# Machine-learning estimates for real and hypothetical materials (not calculations)

compound; functional; n-SBH [eV]
interface between iridium(001) and Sn-ended strontium stannate (010); ML-r2SCAN+rVV10 with HSE06 band edges; 1.37
Cu(001) on Ca-ended CaTiO3(010) (orthorhombic perovskite structure); ML-r2SCAN+rVV10 with HSE06 band edges; 0.96
interface between rhodium(111) and tantalum(V) nitride (011); ML-r2SCAN+rVV10 with HSE06 band edges; 0.47
interface between Cu3Au(111) and tin monoxide (001); ML-r2SCAN+rVV10 with HSE06 band edges; -0.33
Cd(0001) on SrF2(110) (fluorite structure); ML-r2SCAN+rVV10 with HSE06 band edges; 3.66
interface between CuPd(110) and tellurium dioxide (101); ML-r2SCAN+rVV10 with HSE06 band edges; 1.72
CuAu(101) on AlN(10−10) (wurtzite structure); ML-r2SCAN+rVV10 with HSE06 band edges; 3.32
Ir(111) on CaO(110) (rock salt structure); ML-r2SCAN+rVV10 with HSE06 band edges; 2.60
interface between platinum(001) and calcium oxide (110); ML-r2SCAN+rVV10 with HSE06 band edges; 2.71
interface between thallium(0001) and lithium metasilicate (100); ML-r2SCAN+rVV10 with HSE06 band edges; 3.23
Zr(0001) on B2O3(01−11) (trigonal boria structure); ML-r2SCAN+rVV10 with HSE06 band edges; 3.11
interface between nickel(111) and tungsten trioxide (001); ML-r2SCAN+rVV10 with HSE06 band edges; 0.23
interface between palladium(001) and baddeleyite-structured hafnium oxide (−111); ML-r2SCAN+rVV10 with HSE06 band edges; 2.56
Ni(001) on La2SiO5(100) (X1 oxyorthosilicate structure); ML-r2SCAN+rVV10 with HSE06 band edges; 2.67
Ga(010) on Zr-ended SrZrO3(010) (orthorhombic perovskite structure); ML-r2SCAN+rVV10 with HSE06 band edges; 1.83
Pd(001) on ZnF2(110) (rutile structure); ML-r2SCAN+rVV10 with HSE06 band edges; 1.85
interface between lanthanum(111) and lithium oxide (110); ML-r2SCAN+rVV10 with HSE06 band edges; 2.37
interface between platinum(111) and ceria(110); ML-r2SCAN+rVV10 with HSE06 band edges; 1.20
interface between cobalt(0001) and corundum-structured indium oxide (0001); ML-r2SCAN+rVV10 with HSE06 band edges; -0.25
interface between tungsten(110) and gallium nitride (11−20); ML-r2SCAN+rVV10 with HSE06 band edges; 0.98
interface between rhodium(111) and corundum-structured gallium oxide (0001); ML-r2SCAN+rVV10 with HSE06 band edges; 2.14
interface between platinum(111) and zinc metatitanate (0001); ML-r2SCAN+rVV10 with HSE06 band edges; 2.93
interface between palladium(001) and Hf-ended strontium hafnate (101); ML-r2SCAN+rVV10 with HSE06 band edges; 3.25
Zr(0001) on LaAlO3(11−20) (rhombohedral perovskite structure); ML-r2SCAN+rVV10 with HSE06 band edges; 0.99
interface between silver(001) and calcium tungstate (001); ML-r2SCAN+rVV10 with HSE06 band edges; 0.98
Cd(0001) on Ta3N5(011) (pseudobrookite structure); ML-r2SCAN+rVV10 with HSE06 band edges; -0.03
interface between rhodium(111) and magnesium titanate (0001); ML-r2SCAN+rVV10 with HSE06 band edges; 2.28
interface between CuPd(110) and potassium chloride (001); ML-r2SCAN+rVV10 with HSE06 band edges; 2.90
NiAl(110) on BeAl2O4(101) (olivine structure); ML-r2SCAN+rVV10 with HSE06 band edges; 4.30
interface between titanium aluminide (101) and lithium phosphate (110); ML-r2SCAN+rVV10 with HSE06 band edges; 3.83
interface between iridium(001) and strontium molybdate (001); ML-r2SCAN+rVV10 with HSE06 band edges; 1.40
interface between cerium(001) and YLF(101); ML-r2SCAN+rVV10 with HSE06 band edges; 2.56